Machine-learning estimates, not calculations

formula; functional; remark; work of separation [J/m²]
tetragonal MoO2 (101) on a Cs2O (0001) substrate; ML-predicted r2SCAN+rVV10; this method failed a lab check: work of separation; 0.68
InGaSb2 (100) [zincblende (110)] on a CuGaS2 (110) substrate; ML-predicted r2SCAN+rVV10; -; 0.52
Fm-3m Rh(100) on Pm-3m YAg(100); ML-predicted r2SCAN+rVV10; -; 4.62
Ni2In3 (10-10) on a Nb3Se4 (11-20) substrate; ML-predicted r2SCAN+rVV10; -; 1.23
Nb3Au (100) on an YSi (010) substrate; ML-predicted r2SCAN+rVV10; -; 2.48
PtSb (10-10) on a HfIr3 (100) substrate; ML-predicted r2SCAN+rVV10; -; 3
Ta (110) on an Y2C3 (100) substrate; ML-predicted r2SCAN+rVV10; -; 3.02
Pm-3m NbIr3(100) on P63/mmc Ti(0001); ML-predicted r2SCAN+rVV10; -; 6.55
Ge2ON2 (110) on a BaI2 (100) substrate; ML-predicted r2SCAN+rVV10; -; 0.74
Pm-3m NiAl(110) on Cmcm BaPd(010); ML-predicted r2SCAN+rVV10; -; 1.3
DyH2 (111) on a ScCl3 (0001) substrate; ML-predicted r2SCAN+rVV10; this method failed a lab check: work of separation; 0.47
ZrSi (111) on a Nb (100) substrate; ML-predicted r2SCAN+rVV10; -; 3.48